# Output of a DFT surrogate for real and hypothetical materials

Sr2TmSbO6 [P21/c] | ML-r2SCAN meta-GGA | highest polar longitudinal optical phonon frequency: 722 cm⁻¹
TlIn4 [C2/m] | ML-r2SCAN meta-GGA | localized surface plasmon resonance quality factor −ε_1/ε_2 at 633 nm: 1.7